Machine-learning estimates, not calculations

| Formula | Method | Remark | Result |
|---|---|---|---|
| Fe$_3$O$_4$(100) on top of NbGe$_2$(0001) | ML-estimated r2SCAN+rVV10 | - | interface separation energy 2.04 J/m² |
| Y$_2$C(10$\bar{1}$4) on top of Ta$_3$Al$_2$C(100) | ML-estimated r2SCAN+rVV10 | - | interface separation energy 3 J/m² |
| CuAu$_3$(110) on top of InGaAs$_2$(100) [zincblende (110)] | ML-estimated r2SCAN+rVV10 | this method failed a lab check: work of separation | interface separation energy 1.7 J/m² |
| MgO$_2$H$_2$(0001) on top of BaO$_2$(110) | ML-estimated r2SCAN+rVV10 | - | interface separation energy 0.63 J/m² |
| Er(0001) on top of MnGa(001) | ML-estimated r2SCAN+rVV10 | - | interface separation energy 3.1 J/m² |
| Zr(0001) bonded to SiO$_2$(111) (α-cristobalite type) | ML-estimated r2SCAN+rVV10 | this method failed a lab check: a work of adhesion's change between two substrates | work of interfacial separation per unit area 2.22 J/m² |
| fcc Co(110) on top of NbP(001) | ML-estimated r2SCAN+rVV10 | - | interface separation energy 4.17 J/m² |
| MoN(10$\bar{1}$1) on top of Au(100) | ML-estimated r2SCAN+rVV10 | - | interface separation energy 2.47 J/m² |
| OsAl$_2$(101) on top of ZnSnSb$_2$(110) | ML-estimated r2SCAN+rVV10 | - | interface separation energy 2 J/m² |
| BaPd(010) on top of MnF$_2$(100) | ML-estimated r2SCAN+rVV10 | this method failed a lab check: work of separation | interface separation energy 1.23 J/m² |
| PrMg(100) on top of ScGe$_2$(010) | ML-estimated r2SCAN+rVV10 | - | interface separation energy 2.83 J/m² |
| Ti$_2$AlC(0001) on top of WSe$_2$(0001) | ML-estimated r2SCAN+rVV10 | this method failed a lab check: work of separation | interface separation energy 1.71 J/m² |
| C2/m Ni3Sn4(100) on Fm-3m Fe3Si(100) | ML-estimated r2SCAN+rVV10 | - | interface separation energy 3.87 J/m² |
| LiZn(111) on top of NbGa$_3$(112) | ML-estimated r2SCAN+rVV10 | - | interface separation energy 1.76 J/m² |
| Cs(111) on top of SmRh(111) | ML-estimated r2SCAN+rVV10 | - | interface separation energy 0.95 J/m² |
| Pbam Ru5Si3(010) on Pmmn RuB2(110) | ML-estimated r2SCAN+rVV10 | - | interface separation energy 4.59 J/m² |
| Lu$_2$WO$_6$(001) on top of ZrSe$_3$(001) | ML-estimated r2SCAN+rVV10 | - | interface separation energy 0.4 J/m² |
| Tl₂PtCl₆(100) covered by FePt(100) | ML-estimated r2SCAN+rVV10 | this method failed a lab check: work of separation | interface separation energy 0.81 J/m² |
| ZnSe(111)A on top of KLaTe$_2$(0001) | ML-estimated r2SCAN+rVV10 | - | interface separation energy 0.23 J/m² |
| R32 Ni3S2(10-11) on I-42d AgGaS2(110) | ML-estimated r2SCAN+rVV10 | this method failed a lab check: work of separation | interface separation energy 0.8 J/m² |
| ScAs(100) on top of CdCN$_2$(01$\bar{1}$2) | ML-estimated r2SCAN+rVV10 | this method failed a lab check: work of separation | interface separation energy 0.87 J/m² |
| Immm K2PtS2(001) on I4mm BaSrTi2O6(100) [perovskite (110)] | ML-estimated r2SCAN+rVV10 | - | interface separation energy 0.37 J/m² |
| Li$_3$P(10$\bar{1}$0) on top of Li$_2$CeP$_2$(10$\bar{1}$1) | ML-estimated r2SCAN+rVV10 | - | interface separation energy 0.88 J/m² |
| Tm(10$\bar{1}$1) on top of SrF$_2$(111) | ML-estimated r2SCAN+rVV10 | this method failed a lab check: work of separation | interface separation energy 1.02 J/m² |